Rough figures, taken from calculations and perturbed at random

{"compound": "rhombohedral lanthanum aluminate", "system": "Clᵢ migration, -1 charge state", "method": "approximate HSE", "remark": "The lowest form's or the saddle's largest moves, in the smaller cell and then in HSE06, add up to over 0.8 Å, so HSE06's value is less sure", "energy barrier for three-dimensional migration [eV]": 0.93}
{"compound": "zinc-blende ZnTe", "system": "Geᵢ migration, neutral", "method": "approximate HSE", "remark": "The lowest form's or the saddle's largest moves, in the smaller cell and then in HSE06, add up to over 0.8 Å, so HSE06's value is less sure", "energy barrier for three-dimensional migration [eV]": 0.21}
{"compound": "zinc-blende boron arsenide", "system": "Crᵢ migration, +1 charge state, unpaired electrons: 5", "method": "approximate r²SCAN", "energy barrier for three-dimensional migration [eV]": 1.64}
{"compound": "rutile titanium dioxide", "system": "Ruᵢ migration, +4 charge state, unpaired electrons: 2", "method": "approximate r²SCAN", "remark": "r2SCAN's barrier changed by -0.53 eV from the smaller supercell to the larger, so it may not be converged in the cell's size", "migration barrier within the (0 0 1) plane [eV]": 1.34}
{"compound": "zinc-blende cadmium telluride", "system": "Siᵢ migration, neutral", "method": "approximate r²SCAN", "energy barrier for three-dimensional migration [eV]": 0.04}
{"compound": "ordered crystalline IGZO", "system": "Feᵢ migration, +2 charge state, unpaired electrons: 4", "method": "approximate r²SCAN", "E_mig along [0 1 0] [eV]": 0.41}
{"compound": "diamond-cubic carbon", "system": "Gaᵢ migration, +1 charge state", "method": "approximate HSE", "E_mig along [0 1 1] [eV]": 3.31}
{"compound": "ordered ferroelectric HZO", "system": "Naᵢ migration, +1 charge state", "method": "approximate HSE", "E_mig along [1 0 0] [eV]": 2.17}
{"compound": "GaAs", "space_group": "F-43m", "system": "La migration by the interstitial mechanism, zinc-blende, charge +3", "method": "approximate r²SCAN", "energy barrier for three-dimensional migration [eV]": 1.43}
{"compound": "garnet YAG", "system": "Tiᵢ migration, +4 charge state", "method": "approximate r²SCAN", "remark": "In r2SCAN a form with the displaced host atom further from the guest, or the host further rearranged, lies up to 0.2 eV below the lowest compact form", "energy barrier for three-dimensional migration [eV]": 1.67}
{"compound": "bixbyite yttrium oxide", "system": "migration of the In_{Y}–V_{Y} pair, -3 charge state", "method": "approximate r²SCAN", "energy barrier for three-dimensional migration [eV]": 2.16}
{"compound": "rutile tin dioxide", "system": "Naᵢ migration, +1 charge state", "method": "approximate r²SCAN", "E_mig along [0 0 1] [eV]": 0.49}
{"compound": "4H-silicon carbide", "system": "migration of the Ge_{Si}–V_{Si} pair, -2 charge state, unpaired electrons: 2", "method": "approximate r²SCAN", "migration barrier within the (0 0 1) plane [eV]": 3.23}
{"compound": "zinc-blende gallium antimonide", "system": "migration of the Si_{Ga}–V_{Ga} pair, -2 charge state", "method": "approximate HSE", "energy barrier for three-dimensional migration [eV]": 2.42}
{"compound": "SrTiO3", "space_group": "I4/mcm", "system": "W migration by the interstitial mechanism, tetragonal, charge +6", "method": "approximate HSE", "remark": "In r2SCAN a form with the displaced host atom further from the guest, or the host further rearranged, lies up to 0.1 eV below the lowest compact form", "energy barrier for three-dimensional migration [eV]": 3.36}
{"compound": "bulk 2H-molybdenum disulfide", "system": "Siᵢ migration, neutral", "method": "approximate r²SCAN", "migration barrier within the (0 0 1) plane [eV]": 0.97}